Estimates from a network trained on simulations for known or invented materials (not first-principles results):

- orthorhombic CaSiN2 in Pbca, no. 61, point defect C_N: ML-HSE06 (remark: further charges may be stable) E_c − ε(0/-) 3.01 eV
- cubic ordered Mg0.75Zn0.25Se in P-43m, no. 215, point defect Zn_Se: ML-HSE06 (remark: further charges may be stable) E_c − ε(0/-) 0.14 eV
- tetragonal Ba3Sn2 in P43212, no. 96, point defect In_Sn: ML-DD-RSH-CAM (remark: further charges may be stable) E_c − ε(0/-) 0.38 eV
- orthorhombic Ba2MgBi2 in Cmc21, no. 36, point defect Ni_Mg: ML-r2SCAN+rVV10 with HSE06 band edges (remark: further charges may be stable) E_c − ε(0/-) 0.55 eV
- orthorhombic CdSbS2Cl in Pnma, no. 62, point defect Li_Cd: ML-r2SCAN with HSE06 band edges (remark: further charges may be stable) E_c − ε(0/-) 2.32 eV
- monoclinic CaP2O6 in Cc, no. 9, point defect N_O: ML-HSE06 (remark: further charges may be stable) E_c − ε(0/-) 5.15 eV
- rhombohedral MgGa4P4S in R3m, no. 160, point defect v_S: ML-DD-RSH-CAM (remark: further charges may be stable) E_c − ε(0/-) 0.53 eV
- trigonal BiI3 in P-31m, no. 162, point defect Mg_I: ML-r2SCAN+rVV10 with HSE06 band edges (remark: further charges may be stable) E_c − ε(0/-) 0.69 eV
- hexagonal Ce3AgSiS7 in P63, no. 173, point defect Ag_Si: ML-r2SCAN+rVV10 with HSE06 band edges (remark: further charges may be stable) E_c − ε(0/-) 1.86 eV
- monoclinic ordered MoSe0.5S1.5 in Cc, no. 9, point defect v_Se: ML-r2SCAN+rVV10 with HSE06 band edges (remark: further charges may be stable) E_c − ε(0/-) 0.49 eV
- monoclinic La2Be6Zn6Si6As9N9 in C2, no. 5, point defect O_N: ML-DD-RSH-CAM (remark: further charges may be stable) E_c − ε(0/-) 0.08 eV
- cubic ordered CdTe0.875Se0.125 in F-43m, no. 216, point defect v_Cd: ML-r2SCAN+rVV10 with HSE06 band edges (remark: further charges may be stable) E_c − ε(0/-) 1.03 eV
- tetragonal ordered CdTe0.5Se0.5 in I-42d, no. 122, point defect N_Se: ML-HSE06 (remark: further charges may be stable) E_c − ε(0/-) 1.42 eV
- ScInO3 in R-3, N on O's site: ML-HSE06 (remark: further charges may be stable) E_c − ε(0/-) 2.51 eV
- hexagonal BaZn(BO3)F in P-6, no. 174, point defect Be_B: ML-r2SCAN with HSE06 band edges (remark: further charges may be stable) E_c − ε(0/-) 4.12 eV
- Bi2Te2Se in R-3m, F on Se's site: ML-r2SCAN+rVV10 with HSE06 band edges (remark: further charges may be stable) E_c − ε(0/-) 0.01 eV
- CaCuAs in P63/mmc, Cr on As's site: ML-HSE06 (remark: further charges may be stable) E_c − ε(0/-) 0.41 eV
- monoclinic CaHI3O9 in P21/c, no. 14, point defect Li_Ca: ML-r2SCAN with HSE06 band edges (remark: further charges may be stable) E_c − ε(0/-) 3.77 eV
- cubic Cu6TaNbSe8 in F-43m, no. 216, point defect N_Se: ML-DD-RSH-CAM (remark: further charges may be stable) E_c − ε(0/-) 1.84 eV
- monoclinic YAlSe3 in Pm, no. 6, point defect N_Se: ML-r2SCAN+rVV10 with HSE06 band edges (remark: further charges may be stable) E_c − ε(0/-) 2.08 eV
- CdZnS2 in Pmc21, N on S's site: ML-HSE06 (remark: further charges may be stable) E_c − ε(0/-) 1.98 eV
- AgTiCdSiTe4 in I-4, Ag on Cd's site: ML-HSE06 (remark: further charges may be stable) E_c − ε(0/-) 1.14 eV
- monoclinic Ca5SrTe6 in C2/m, no. 12, point defect Sc_Te: ML-r2SCAN+rVV10 with HSE06 band edges (remark: further charges may be stable) E_c − ε(0/-) 0.29 eV
- tetragonal AgMg2GaSe4 in I-42m, no. 121, point defect v_Ga: ML-r2SCAN+rVV10 with HSE06 band edges (remark: further charges may be stable) E_c − ε(0/-) 1.33 eV